Machine-learning estimates, not calculations

| crystal | method | remark | ideal work of separation [J/m2] |
|---|---|---|---|
| AlGaAs2(100) [zincblende (110)]/Sb2Se3(100) stack | ML-predicted r²SCAN+rVV10 | - | 0.5 |
| Pbam Ru5Si3(010) on R-3c CaCO3(10-14) | ML-predicted r²SCAN+rVV10 | this method failed a lab check: work of separation | 1 |
| Sc2Se3(001)/Cd2GeAs4(001) stack | ML-predicted r²SCAN+rVV10 | - | 0.5 |
| ThNi2(10-11)/Ta6S(001) stack | ML-predicted r²SCAN+rVV10 | - | 3.8 |
| I4/mcm Ta5Si3(101) on F-43m ScNiBi(110) | ML-predicted r²SCAN+rVV10 | this method failed a lab check: work of separation | 2.7 |
| PdTe(10-10)/Ti3Se4(10-10) stack | ML-predicted r²SCAN+rVV10 | - | 1.1 |
| Fm-3m Cu(111) on P63/mmc SrAgP(10-14) | ML-predicted r²SCAN+rVV10 | this method failed a lab check: work of separation | 1.6 |
| I4/mmm TiGa3(001) on P63/mmc La(0001) | ML-predicted r²SCAN+rVV10 | - | 2.6 |